Estimates, from a fitted model

Columns: ML-estimated formation enthalpy per atom [eV/atom]; ML-estimated bulk modulus B [GPa]
Ga4CO4: -1.72 110
Mg0.85Be0.15O: -3.10 165
tripotassium hexafluorocobaltate [C2/c]: -2.75 38.4
Sr2Sn4B3N2F15: -2.71 27.4
GeRh2Zn: -0.60 192
InFeF6: -2.67 19.0
ErH3Se3: -0.78 27.3
NaCuSe2: -0.59 30.2
GaFeSb2: -0.11 70
gold monosulfide: -0.04 34.7
Yb1.85Sc0.15Si2O7: -3.49 151
Gd5Sn3: -0.81 57
Pr0.05Gd0.95CoO2.968: -2.61 184
Sr6Mn5O16: -2.59 128
Ce4Mg3N6O24: -1.80 60
Na3SeO4F: -1.87 37.9
Rb2PbI6: -1.00 11.4
Rb2HfBr4: -1.75 16.6
Pt4W: -0.22 288
PrHg3: -0.48 61
Sc4Sb2Pd7: -0.94 125
cesium tetrabromogallate: -1.50 10.2
In(HO)3: -1.35 61
Pb0.77Cd0.23Te: -0.37 40.2